| Compound | Space group | Functional | Colour CIELAB (L*) |
|---|---|---|---|
| SrPd2Al3 | No. 191 | ML-r2SCAN meta-GGA | 82.0 |
| Sr2Ag4Zn5 | No. 69 | ML-r2SCAN meta-GGA | 86.0 |
| ScNiSi | No. 189 | ML-r2SCAN meta-GGA | 74.9 |
| Sr3Zr2Mg | No. 155 | ML-r2SCAN meta-GGA | 80.5 |